Surrogate-model predictions

Q: What does estimated r2SCAN+rVV10 give for MgB$_2$(10$\bar{1}$0) [P6/mmm] on HfO$_2$(100) [P4$_2$/nmc] (remark: this method failed a lab check: work of separation)?
A: The work of interfacial separation is 2.32 J m-2.

Q: What does estimated r2SCAN+rVV10 give for Pb(111) [Fm$\bar{3}$m] on Ni$_2$Si(001) [Pnma]?
A: The work of interfacial separation is 2.09 J m-2.

Task: estimate the estimated r2SCAN+rVV10 result for YMg(100) [Pm$\bar{3}$m] on LaMg(100) [Pm$\bar{3}$m].
Answer: work of interfacial separation 2.2 J m-2

Q: What does estimated r2SCAN+rVV10 give for MoN(10$\bar{1}$0) [P6$_3$mc] on ZrRh$_3$(100) [Pm$\bar{3}$m]?
A: The work of interfacial separation is 4.46 J m-2.